## Gd3GaO6 (Cmc21, No. 36), Se on the Gd site
ML-r2SCAN+rVV10 with HSE06 band edges results
remark: further charges may be stable
donor level (+/0) above E_v: 2.59 eV

## CaSi(BO3)2 (R-3, #148), N(O) defect
ML-HSE06 hybrid DFT results
remark: further charges may be stable
acceptor level (0/−) above E_v: 3.42 eV